These calculated values have been blurred a little, so none is exact.

Question: For substitutional Sb on Si site 1 (4 Pt neighbors) in the amorphous Pt0.50Si0.50 contact film on Si (sample 2), what is the segregation energy relative to the bulk in approximate r²SCAN (VASP, relaxed)? Answer: about -0.47 eV.
For crystalline Mo on amorphous Al2O3 with 4.5 O/nm² between them (remark: a learned potential made the glass), the rigid work of separation at the approximate DFT (r2SCAN) level of theory is 2.5 J/m2.
For the trap level Et − Ev (2+/+) of the (La_Hf + H_i) complex in ordered Hf0.5Zr0.5O2 (Pc, No. 7, ordered arrangement of the alloy atoms) (remark: the host may rearrange around La_Hf–H_i(+2)), approximate hybrid DFT (HSE06) yields 0.80 eV.
This section concerns the (Si_In + Zn_In) complex in cubic InP (F-43m, No. 216), whose association energy (positive = bound) for neutral defects in approximate hybrid DFT (HSE06) is 2.08 eV.
In the approximate r²SCAN (Ansatz, on a learned potential's structure, coarse mesh) description of a Σ7(123) grain boundary in Rh with O in hole 2, the mean segregation energy ΔE_seg per point defect is about -0.9 eV.
This section concerns Mg migration by the vacancy mechanism in Y2O3 (Ia-3, bixbyite, on Y's site, paired with a vacancy of Y, charge -4) (remark: The guest and the vacancy have formal charges of one sign, so they may repel, and be kept together only by the definition), whose migration barrier for 3D diffusion in approximate hybrid DFT (HSE06) is about 2.10 eV.
For HgxMg1−xS (x = 0.5)/GaP1−xSbx (x = 0.375), strained to GaAs (110), we find the approximate HSE06 + spin-orbit coupling VBO (Hg0.5Mg0.5S relative to GaP0.625Sb0.375) to be -1.62 eV.
Next is cubic CdTe(110) covered by rhombohedral NiS(02-21) (remark: this method failed a lab check: a barrier's change between two metals on one substrate), where approximate r²SCAN+rVV10 with HSE06 band edges puts the Schottky barrier Φp at about 1.6 eV.
Going by approximate HSE06 + spin-orbit coupling, the CBO (CdS0.125Se0.25Te0.625 relative to In0.25Al0.5625Ga0.1875Sb) for In0.25Al0.5625Ga0.1875Sb/CdS0.125Se0.25Te0.625, strained to MgSe0.5Te0.5 (110) (remark: this method failed a lab check: barrier for electrons) should be -0.69 eV.
This section concerns As in place of P at the interface of In0.5Al0.5P on In0.5Ga0.5P(001) (1.55×10¹⁴ per cm²), whose bulk-to-interface segregation energy ΔE_seg (In0.5Al0.5P bulk reference) in approximate hybrid DFT (HSE06) is about -0.1 eV.
Within the approximate hybrid DFT (HSE06) approximation, the association energy (positive = bound) for (H_i–H_i)^{••} from H_i^{•} + H_i^{•} for interstitial H next to interstitial H in rhombohedral LaAlO3 (R-3c) takes the value -0.2 eV.
The table lists the approximate r²SCAN+rVV10 with HSE06 band edges VBO (ZrSe3 relative to LaOBr) for LaOBr/ZrSe3 bilayer (remark: this method failed a lab check: barrier for holes) as 1.7 eV.
We report the approximate DFT (r2SCAN) Em (3D, upper bound) for Ti migration by the interstitial mechanism in Ga2O3 (C2/m, β-phase, charge +2) (remark: In r2SCAN a form with the displaced host atom further from the guest, or the host further rearranged, lies up to 0.2 eV below the lowest compact form; In r2SCAN, at the highest saddle, a mostly filled level lies 0.21 eV above the host's conduction edge, so with that method's gap the defect may not hold this charge there; The program warned of excitonic_instability at the lowest form or on the highest hop, so an electronic state may not be the lowest; At the highest saddle the closed shell isn't the lowest electronic state) as 1.97 eV.
For monolayer InSe on Pb(110), we find the approximate r²SCAN+rVV10 unrelaxed W_sep to be 0.37 J/m2.
